Formula	Symmetry	Case	Method	Remark	Result
ZrGe/α-Ga2O3(0001) interface	-	-	ML-r²SCAN with HSE06 band edges	this method failed a lab check	n-type Schottky barrier 0.24 eV
ScSn3	R-3m	pair of Sn_Sc and Sc_Sn antisite defects, charge: 0	ML-r²SCAN	-	energy cost of swapping two nearby atoms 1.46 eV
ordered Mg2.4Cd3.6Ag7(110) slab	F-43m	-	ML-r²SCAN	-	work function Φ 4.17 eV
phoenicochroite (basic lead chromate)	-	-	ML-r²SCAN	-	formation energy from the elements -1.64 eV per atom